Estimates from a network trained on simulations for possibly hypothetical materials (not calculations).

Cl on S's site in Zr2N2S [P63/mmc] was studied in ML-r²SCAN with HSE06 band edges (remark: further charges may be stable), where its donor level (0/+) below E_c equals 0.0 eV.